## GaNbO4 (C2/m)
ML-r²SCANh results
static permittivity: 15